These calculated values have been blurred a little, so none is exact

Task: estimate the approximate HSE06 result for substitutional Cl on the O site paired with a single Ca atom replacing Ga at nearest-neighbour distance in β-Ga2O3.
Answer: transition level above valence band (+1/0) 0.37 eV

Q: What does approximate HSE06 give for a complex of a Zr_Hf substitution and a missing O atom in monoclinic HfO2 [P21/c]?
A: The +1/0 level relative to the VBM is 4.02 eV.